Compound & Symmetry & Method & Predicted band gap [eV] \\
\hline
LuTi$_2$AlPoO$_9$ & #60 & ML-DD-r2SCANH with spin-orbit coupling & 4.5 \\
Li$_3$Se$_4$ & #187 & ML-DFT-HSE06 & 0.0 \\
Li$_4$Mg$_3$Al$_2$In$_4$S$_{14}$ & #7 & ML-DFT-HSE06 & 3.6 \\
Ag2HgSnO3S & No. 8 & ML-G0W0 with spin-orbit coupling & 0.7 \\
Ra3Hf2TiO9 & P-3m1 & ML-DFT-HSE06 & 4.2 \\
K5YGa3Se8 & P63mc & ML-DFT-HSE06 & 0.3 \\
Ca4Bi2O9 & P63/m & ML-DFT-HSE06 & 3.2 \\
SrCa$_2$O$_3$ & #164 & ML-HSEsol & 5.0 \\
ordered SiTeSe$_{0.5}$S$_{0.5}$ & #1 & ML-DFT-HSE06 & 2.1 \\
Cs$_2$RhNbSe$_4$ & #70 & ML-DFT-HSE06 & 1.4 \\
PuSiPO & #26 & ML-DFT-HSE06 & 0.1 \\
AlCr$_2$B$_{28}$Pt & #74 & ML-DFT-HSE06 & 0.0 \\